1. monolayer PtSe2 on Zn(10-10): ML-r²SCAN+rVV10 unrelaxed work of separation W_sep 0.5 J/m²
2. tetragonal Lu2CaF8 in P-42_1m: ML-r2SCAN optical permittivity ε_opt 2.3
3. non-crystalline silicon aluminum oxynitride (Al/(Si+Al) = 0.26, N/(N+O) = 0.14): ML-r2SCAN (remark: a learned potential made the glass) estimated band gap E_g including band-tail states 4.1 eV
4. Y3LuZr3Sc2O15 in P3: ML-DD-RSH-CAM with spin-orbit coupling estimated energy band gap 6.9 eV
5. trigonal Pt6Pd4Sc9La6 in P-3m1: ML-PBEsol bulk resistivity at room temperature 134 μΩ cm
6. Cr (110)/single-layer PtSe2 contact: ML-r²SCAN+rVV10 unrelaxed work of separation W_sep 2.2 J/m²
7. Sc24CrBi8Mo3 in R3m: ML-r2SCAN plasma frequency 1.1 eV
8. rhombohedral Al6WSc2(01-12) surface in R-3m: ML-r2SCAN surface energy σ 1.6 J/m²
9. BiRhO3 in C2/m: ML-HSE06 estimated energy band gap 1.7 eV
10. non-crystalline Ga0.55Al0.45O1.5: ML-r²SCAN+rVV10 (remark: a learned potential made the glass) Young modulus 134 GPa
11. hexagonal ScSrSi4N7 in P6_3mc: ML-r2SCAN (remark: without LO-TO splitting) highest Γ-point phonon frequency 1077 cm-1
12. monoclinic Re2Rb4O9 in P2_1: ML-HSE06 optical permittivity ε_opt 2.6